Estimates, from a fitted model

Columns: ML-estimated fundamental gap [eV]; ML-estimated melting point T_m [K]; ML-estimated thermal conductivity [W/(m K)]
rubidium cadmium tin sulfide Rb₂Cd₃Sn₂S₈: 2.56 1072 0.87
Bi₄Ge₁.₇₈Si₁.₂₂O₁₂: 3.88 1343 1.86
P21/c Ca2CdWO6: 3.44 2018 2.32
lanthanum bismuth oxide La₁.₀₁Bi₀.₉₉O₃: 2.70 1635 1.41
CrAg6O6: 1.25 933 0.94
Er₂La₃O₅F₅: 6.08 2280 3.59
Cu₁.₉Li₀.₁ZnSnS₄: 1.49 1249 3.54
TlBiTe₁.₈Se₀.₂: 0.12 896 0.69
BaPrAgSe3: 2.08 1487 0.93
indium samarium arsenide In₀.₉Sm₀.₁As: 0.52 1163 3.39
Ba₅In₄O₄Se₇: 2.33 1355 1.06
BaSe₀.₉₇S₀.₀₃: 3.46 2077 3.99
AlP₀.₂₂Sb₀.₇₈ (No. 216): 1.62 1382 14.4
BN0.99O0.01: 6.14 2070 390
K5Li6(BO2)11: 6.64 1146 2.34
CdSbOCl2: 3.10 797 0.76
KGaSiS₄: 3.92 1074 1.52
cesium yttrium selenide CsYSe₂: 3.16 1715 1.79
In0.96Sb0.04Te: 0.61 924 0.82
TlBi0.04Sb0.96Te3: 0.37 692 0.431
K₂SrAs₄O₁₂: 4.64 1140 1.85
thallium potassium iron selenide Tl₀.₂K₀.₈FeSe₂: 0.76 1024 1.61
yttrium vanadium tungsten oxide YV₀.₉₇W₀.₀₃O₃: 1.58 2448 5.3
Ce1.98La0.02N2Se: 1.69 1998 5.1
RbYb(WO₃)₂: 0.72 1913 3.89
Cd(LuTe₂)₂: 1.14 1518 1.32
NaCd₀.₂Zn₀.₈AsS₃: 2.44 820 0.89
Hg₂ScSbO₆: 2.75 1501 3.47
praseodymium gallium aluminum oxide PrGa₀.₉Al₀.₁O₃: 4.64 1874 4.51
BaCu₂SiS₃.₉₅Te₀.₀₅: 3.09 1321 0.80
Rb₂Mo₁.₈Nb₀.₂S₂O₁₁: 2.93 860 1.48
Cs₂SrSi₃Se₈: 2.91 1004 0.54